Ti₃O₃N₂ (Cmcm), H interstitial defect (Hᵢ) by ML-DD-RSH-CAM (remark: further charges may be stable) → charge-state transition level (0/+) referenced to the VBM 2.9 eV